Estimates, from a fitted model

# ML-estimated volume modulus [GPa]; ML-estimated volume per atom [Å³/atom]; ML-estimated melting point T_m [K]; ML-estimated enthalpy of formation [eV/atom]; ML-estimated thermal conductivity [W/(m K)]
NaPrO2: 80 15.32 2021 -2.9 3.08
NaAg3Rh2O6: 110 12.82 1112 -0.74 1.74
Pm-3m GdPd0.6Ni2.4B0.35: 140 14.41 1478 -0.50 15.7
GeCuO2: 73 12.81 1180 -1.3 5.4
Nd0.6Tb0.4VO4: 120 14.08 1976 -3.2 5.8
Zn2C5STe5: 21 24.3 798 0.26 2.20
Mg17Ni2: 43 21.4 850 -0.05 48.2
Na3ScCl6: 20 24.6 842 -2.2 1.52